Within ML-r²SCAN+rVV10, BaAc9ON8H (#123) is found to have a shear modulus of elasticity of 57 GPa.

In8Sn intermetallic (#87) was studied in ML-r2SCAN meta-GGA, where its shear modulus of elasticity equals 5.9 GPa.

ZrCo2Cu6Pt4 (R-3m) was studied in ML-r2SCAN meta-GGA, where its shear modulus of elasticity equals 68 GPa.

C18H8S6 (#14) was studied in ML-r²SCAN+rVV10, where its shear modulus of elasticity equals 5.9 GPa.